Properties predicted by machine learning for materials that may not exist:

Calculations on a-S39Ge35As17Se9 with ML-r²SCAN+D3 (remark: a learned potential made the glass) yield a form. energy of -0.13 eV/atom.
With ML-r²SCAN+rVV10, we obtain for the (12-32) face of Ce3K3S8Zr (space group R-3m, rhombohedral) a surface energy γ of 0.55 J m⁻².
With ML-r²SCAN+U, we obtain for KO3U (space group Pm-3m, cubic) a shear modulus G of 74 GPa.
Calculations on substitutional Ni on the Zn site (Ni(Zn)) in BeSe4Zn3 (space group P-43m, cubic) with ML-r²SCAN with HSE06 band edges (remark: further charges may be stable) yield a (0/−) thermodynamic transition level above the valence band edge of 1.90 eV.
Calculations on AgBr6Pb2Tl (space group R3, rhombohedral) with ML-r²SCAN+rVV10 yield a hole effective mass mp* of 1.58 m0.
With an ML model of a dielectric-dependent hybrid + SOC, we obtain for β-Sc2O3/β-In0.25Al0.75GaO3 on a (−201) β-In0.25Ga1.75O3 substrate (remark: this method failed a lab check) an Ev(β-Sc2O3) - Ev(β-Al0.75In0.25GaO3) of -0.02 eV.
Calculations on the (110) face of Ga6NbNiRu7Sc (space group P-4m2, tetragonal) with ML-DFT-r2SCAN yield a surface energy γ of 2.02 J m⁻².
Calculations on In0.1875Al0.8125As/Cd0.5625Mg0.4375S0.0625Se0.9375 on InP(001) with ML-HSE06 + SOC (remark: this method failed a lab check) yield an Ec(Cd0.5625Mg0.4375S0.0625Se0.9375) - Ec(In0.1875Al0.8125As) of -0.53 eV.